Within ML-r2SCAN meta-GGA, Ba2 Cu1 In3 Sn4 [P-4m2] is found to have a cohesive energy E_c of 3.20 eV atom⁻¹.
Within ML-r²SCAN+rVV10, C12H32F2NiO10 [P-1] is found to have a cohesive energy E_c of 4.19 eV atom⁻¹.
Within ML-r2SCAN meta-GGA, Au2 Ca4 Pt4 Zn7 [Pmm2] is found to have a cohesive energy E_c of 3.51 eV atom⁻¹.
K2 Mg1 Sn2 Yb1 [P-4m2] was studied in ML-r²SCAN+rVV10, where its cohesive energy E_c equals 2.54 eV atom⁻¹.